{"formula": "Ti3Y2Sb(SeO4)6", "sg": "R3", "xc": "ML-r2SCAN+U", "C13 [GPa]": 25}
{"formula": "HfCr₂Pd₉", "sg": "P4/mmm", "xc": "ML-r²SCAN", "C13 [GPa]": 149}
{"formula": "C₈H₇P₃Se₄", "sg": "P-1", "xc": "ML-r2SCAN+rVV10", "C13 [GPa]": 8}
{"formula": "Bi₂B₃P₈C₅", "sg": "R-3m", "xc": "ML-r²SCAN", "C13 [GPa]": 12}
{"formula": "Hf₂Rh₄Pd₂B", "sg": "I4/mmm", "xc": "ML-r²SCAN", "C13 [GPa]": 169}
{"formula": "BaGa₄O₇", "sg": "Pmn2₁", "xc": "ML-r²SCAN", "C13 [GPa]": 22}
{"formula": "MgAgN", "sg": "C2/c", "xc": "ML-r²SCAN", "C13 [GPa]": 55}
{"formula": "GaInBr3", "sg": "Pnma", "xc": "ML-r2SCAN+rVV10", "C13 [GPa]": 10}
{"formula": "C₉H₁₈ON", "sg": "P2₁", "xc": "ML-r2SCAN+rVV10", "C13 [GPa]": 8}
{"formula": "Y₇In₂Se₂", "sg": "Imm2", "xc": "ML-r²SCAN", "C13 [GPa]": 39}
{"formula": "Ca₂Pt₂ZnGe₃", "sg": "Cm", "xc": "ML-r²SCAN", "C13 [GPa]": 48}
{"formula": "Cu₂Co₃", "sg": "Pna2₁", "xc": "ML-r²SCAN", "C13 [GPa]": 120}